* tetragonal Sr₃Os₂O₇ (space group No. 139), V_Os (q = 0), Os-rich chemical potentials: ML-r2SCAN meta-GGA formation energy E_f 0.10 eV
* bcc Li(100)/β-BeO₂H₂(101) stack: ML-r2SCAN+rVV10 (remark: this method failed a lab check) work of separation (WoS) 0.60 J m-2
* tetragonal Mg₈BeCd₇Si₁₆As₃₂ (space group No. 82): ML-r2SCANh ΔEf -0.33 eV atom⁻¹
* triclinic Mg₅Ge₄O₁₃ (space group No. 2), Cl_O: ML-r2SCAN with HSE06 band edges (remark: further charges may be stable) charge-state transition level (+/0) referenced to the VBM 4.09 eV
* YBa2 (space group Fd-3m), (111) surface: ML-DFT (PBEsol) E_vac − EF 2.60 eV
* orthorhombic VAu₂ (space group No. 70), (010) face: ML-r2SCAN meta-GGA E_surf 1.36 J m-2
* ZnGaNiAgIr4 (space group P4/mmm): ML-r2SCAN meta-GGA ωp 5.70 eV
* orthorhombic Hf₃Ta₃B₂O₂ (space group No. 46): ML-r2SCAN meta-GGA ΔEf -1.47 eV atom⁻¹
* trigonal PdAu₂Te₆ (space group No. 162): ML-DFT (PBEsol) bulk resistivity at room temperature 21.9 μΩ cm
* TiAl(101)–NiSi₂(110) interface: ML-r2SCAN+rVV10 (remark: this method failed a lab check) interfacial cleavage energy 3.23 J m-2
* monoclinic Sr₃GaIn (space group No. 11), (001) face: ML-r2SCAN meta-GGA E_vac − EF 2.61 eV
* rhombohedral Cd₂Fe₃CrO₈ (space group No. 166), at a temperature of 300 K: ML-r2SCAN+U kL (no isotope scattering) 12.0 W/mK
* K0.5Ag0.5Nb0.75Sb0.25O3/AgNbO3 on PrScO3(001): an ML model of a dielectric-dependent hybrid + SOC (remark: this method failed a lab check) conduction band discontinuity ΔEc (positive if higher in AgNbO₃) -0.09 eV
* Sr₀.₅Ca₀.₅TiO₃/CaZr₀.₅Ti₀.₅O₃ heterojunction (substrate: SrTiO₃(001)): an ML model of a dielectric-dependent hybrid + SOC (remark: this method failed a lab check) valence band discontinuity ΔEv (positive if higher in Sr₀.₅Ca₀.₅TiO₃) 0.47 eV
* monoclinic lithium yttrium polyphosphate (space group No. 15), (301) face: an ML model of the study of adsorption in HSE06 (starting from r2SCAN+rVV10's structures) ΔE_H* (HSE06) 1.22 eV
* hexagonal GaAlO₃ (space group No. 194), Br_O, growth conditions giving the lowest defect formation energy: ML-r2SCAN with HSE06 band edges (remark: further charges may be stable) defect formation energy with EF halfway between the VBM and CBM 3.36 eV